formula; symmetry; case; theory; remark; result
YVO₄(110) (I4₁/amd) with a SiS₂(010) (Ibam) overlayer; -; -; ML-r2SCAN+rVV10; this method failed a lab check; work of separation 0.25 J/m²
C26H28CdN4O8; P-1; -; ML-HSE06 hybrid DFT; -; electronic contribution to the dielectric constant 2.81
monoclinic Cs₂LiRh(CO)₆; P2₁/c; -; ML-r2SCAN meta-GGA; without LO-TO splitting; maximum zone-center phonon frequency (no LO-TO splitting) 2038 cm⁻¹
Rh(111) deposited on Sn-terminated orthorhombic perovskite-structured CaSnO₃(010); -; -; ML-r2SCAN+rVV10 with HSE06 band edges; -; n-type barrier height 1.71 eV
orthorhombic Au₄BrCl₃(010) surface; Cmm2; -; ML-r2SCAN meta-GGA; -; surface energy per unit area 0.09 J/m²
orthorhombic Y₆PPdS₄; Immm; -; ML-r2SCAN meta-GGA; -; plasma energy ħω_p 2.87 eV
CuAlGe2Te4; P-42m; -; ML-r2SCAN+rVV10; -; bulk modulus 46.1 GPa
KNaHf2Ag2Se6; P-1; neutral Se vacancy, Se-rich; ML-r2SCAN+rVV10; -; formation energy 2.28 eV
SnBiSb2Te2; R3m; (11-20) surface; an ML model of the study of adsorption in HSE06 (starting from r2SCAN's structures); -; ΔE_ads(CH₃) at the HSE06 level 0.93 eV
β-Al₀.₅In₀.₂₅Ga₁.₂₅O₃–β-Al₀.₇₅Ga₁.₂₅O₃ heterointerface, pseudomorphic on β-Al₁.₂₅In₀.₅Ga₀.₂₅O₃(2̄01); -; -; an ML model of a dielectric-dependent hybrid+SOC; this method failed a lab check; conduction band offset of β-Al₀.₇₅Ga₁.₂₅O₃ with respect to β-Al₀.₅In₀.₂₅Ga₁.₂₅O₃ 0.26 eV
P63/mmc Hf2S(10-10) on Pnma LaYO3(100); -; -; ML-r2SCAN+rVV10 with HSE06 band edges; this method failed a lab check; n-type barrier height 2.17 eV
orthorhombic Cs₃Sb₂As; Cmc2₁; -; ML-r2SCAN meta-GGA; -; estimated Eg 0.81 eV